non-crystalline Si-C-N (29 at.% C and 15 at.% N, balance Si, 2.501 g/cc) by ML-r²SCAN (remark: a learned potential made the glass) => static dielectric constant 12.9
non-crystalline Si0.4Ge0.22In0.21Ta0.17O1.98 by ML-r²SCAN (remark: a learned potential made the glass) => static dielectric constant 8.1
non-crystalline Te0.89Sn0.11Ox by ML-r²SCAN (remark: a learned potential made the glass) => static dielectric constant 21.5
amorphous Ta82Ti14Pb4 oxide by ML-r²SCAN (remark: a learned potential made the glass) => static dielectric constant 20.5
non-crystalline zirconium hafnium oxynitride (Hf/(Zr+Hf) = 0.28, N/(N+O) = 0.42) by ML-r²SCAN (remark: a learned potential made the glass) => static dielectric constant 27.9
non-crystalline Ta0.66Si0.34O2.33 by ML-r²SCAN (remark: a learned potential made the glass) => static dielectric constant 11.5
non-crystalline Bi0.67Y0.21Ti0.12O1.56 by ML-r²SCAN (remark: a learned potential made the glass) => static dielectric constant 23.9
amorphous Bi63Si37 oxide by ML-r²SCAN (remark: a learned potential made the glass) => static dielectric constant 17.6
amorphous In45Sn32W23 oxide by ML-r²SCAN (remark: a learned potential made the glass) => static dielectric constant 15.3
non-crystalline Ti0.43Mg0.29Al0.28O1.57 by ML-r²SCAN (remark: a learned potential made the glass) => static dielectric constant 16.3
non-crystalline aluminum hafnium oxynitride (Hf/(Al+Hf) = 0.41, N/(N+O) = 0.34) by ML-r²SCAN (remark: a learned potential made the glass) => static dielectric constant 14.7
amorphous Hf59Lu41 oxide by ML-r²SCAN (remark: a learned potential made the glass) => static dielectric constant 17.4
non-crystalline silicon-carbon-nitrogen-hydrogen (15 at.% Si, 58 at.% C, 4 at.% N and 23 at.% H, 2.228 g/cc) by ML-r²SCAN (remark: a learned potential made the glass) => static dielectric constant 9.9
amorphous In56Ta22W22 oxide by ML-r²SCAN (remark: a learned potential made the glass) => static dielectric constant 16.1
amorphous Al51Pb49 oxide by ML-r²SCAN (remark: a learned potential made the glass) => static dielectric constant 14.3
non-crystalline P0.48Te0.35Si0.17O2.24 by ML-r²SCAN (remark: a learned potential made the glass) => static dielectric constant 10.5
amorphous Hf26As30Si44 by ML-r²SCAN (remark: a learned potential made the glass) => static dielectric constant 17.3
non-crystalline Zn0.53La0.47O1.23 by ML-r²SCAN (remark: a learned potential made the glass) => static dielectric constant 20.0
amorphous Sn53Ga35Ge12 oxide by ML-r²SCAN (remark: a learned potential made the glass) => static dielectric constant 13.1
non-crystalline Nb0.52Bi0.48O2.02 by ML-r²SCAN (remark: a learned potential made the glass) => static dielectric constant 28.7
non-crystalline In0.46Ge0.23Ga0.22Zn0.09O1.57 by ML-r²SCAN (remark: a learned potential made the glass) => static dielectric constant 13.1
non-crystalline silicon yttrium calcium oxynitride (Y/(Si+Y+Ca) = 0.17, Ca/(Si+Y+Ca) = 0.06, N/(N+O) = 0.59) by ML-r²SCAN (remark: a learned potential made the glass) => static dielectric constant 10.0
non-crystalline Ta0.73Ba0.27O2.1 by ML-r²SCAN (remark: a learned potential made the glass) => static dielectric constant 16.3
amorphous Zr50Ti39Si11 oxide by ML-r²SCAN (remark: a learned potential made the glass) => static dielectric constant 22.0
non-crystalline aluminum tellurium oxynitride (Te/(Al+Te) = 0.15, N/(N+O) = 0.32) by ML-r²SCAN (remark: a learned potential made the glass) => static dielectric constant 10.9
amorphous Al74Ti18Si8 oxide by ML-r²SCAN (remark: a learned potential made the glass) => static dielectric constant 10.5
non-crystalline silicon aluminum oxynitride (Al/(Si+Al) = 0.1, N/(N+O) = 0.09) by ML-r²SCAN (remark: a learned potential made the glass) => static dielectric constant 4.37
amorphous Si89N6H5 at 2.191 g/cm³ by ML-r²SCAN (remark: a learned potential made the glass) => static dielectric constant 15.4
non-crystalline silicon barium oxynitride (Ba/(Si+Ba) = 0.24, N/(N+O) = 0.71) by ML-r²SCAN (remark: a learned potential made the glass) => static dielectric constant 10.3
non-crystalline Te0.53Li0.29Zn0.18 by ML-r²SCAN (remark: a learned potential made the glass) => static dielectric constant 15.3
amorphous Si57Zr32Ti11 oxide by ML-r²SCAN (remark: a learned potential made the glass) => static dielectric constant 8.7
non-crystalline Se0.56Ge0.25Sb0.19 by ML-r²SCAN (remark: a learned potential made the glass) => static dielectric constant 19.3